Estimated by a model fitted to DFT

{"formula": "ZrW₂ (111)/rhombohedral Al₂O₃ (011̄2) interface", "xc": "estimated r2SCAN+rVV10", "remark": "this method failed a lab check: work of separation", "work of separation [J/m²]": 2.2}
{"formula": "P-3m1 Sc2C(01-11) on Pnma Li3PO4(100)", "xc": "estimated r2SCAN+rVV10", "remark": "this method failed a lab check: work of separation", "work of separation [J/m²]": 0.9}
{"formula": "Pd (100)/Ba₃V₂O₈ (011̄2) interface", "xc": "estimated r2SCAN+rVV10", "remark": "this method failed a lab check: work of separation", "work of separation [J/m²]": 0.8}
{"formula": "SrTl (100)/Ti₂InN (0001) interface", "xc": "estimated r2SCAN+rVV10", "work of separation [J/m²]": 2.7}
{"formula": "SrRuO₃ (010)/Au₂O₃ (010) interface", "xc": "estimated r2SCAN+rVV10", "remark": "this method failed a lab check: work of separation", "work of separation [J/m²]": 1.9}
{"formula": "PaAs (100)/NiSi₂ (110) interface", "xc": "estimated r2SCAN+rVV10", "work of separation [J/m²]": 1.9}
{"formula": "P63/mmc Ru2B3(10-10) on I-42d CdSnP2(101)", "xc": "estimated r2SCAN+rVV10", "remark": "this method failed a lab check: work of separation", "work of separation [J/m²]": 2}
{"formula": "Ta₂Se (001)/AuBr (001) interface", "xc": "estimated r2SCAN+rVV10", "remark": "this method failed a lab check: work of separation", "work of separation [J/m²]": 0.3}
{"formula": "Mo₃B₂ (110)/hexagonal MoTe₂ (0001) interface", "xc": "estimated r2SCAN+rVV10", "remark": "this method failed a lab check: work of separation", "work of separation [J/m²]": 1.7}
{"formula": "W (110) on a TiAl-terminated antiperovskite-type Ti₃AlC (001) substrate", "xc": "estimated r2SCAN+rVV10", "remark": "this method has passed no lab check, and failed one on pairs that react", "work of separation [J/m²]": 4.2}
{"formula": "TiTe₂ (0001)/SrGa₂Te₄ (110) interface", "xc": "estimated r2SCAN+rVV10", "remark": "this method failed a lab check: work of separation", "work of separation [J/m²]": 0.2}
{"formula": "CoSi₂ (110)/CaCd₂P₂ (0001) interface", "xc": "estimated r2SCAN+rVV10", "remark": "this method failed a lab check: work of separation", "work of separation [J/m²]": 1.3}
{"formula": "Zr₅Al₃C (101̄0)/TlCl (100) interface", "xc": "estimated r2SCAN+rVV10", "remark": "this method failed a lab check: work of separation", "work of separation [J/m²]": 0.6}
{"formula": "Ni₃S₂ (011̄2)/Pt (110) interface", "xc": "estimated r2SCAN+rVV10", "work of separation [J/m²]": 4.2}
{"formula": "Bi (0001) on an O-terminated delafossite-type PdCoO₂ (0001) substrate", "xc": "estimated r2SCAN+rVV10", "remark": "this method has passed no lab check, and failed one on pairs that react", "work of separation [J/m²]": 1.5}
{"formula": "Tl₂PtCl₆ (100)/BaTiF₆ (011̄2) interface", "xc": "estimated r2SCAN+rVV10", "work of separation [J/m²]": 0.2}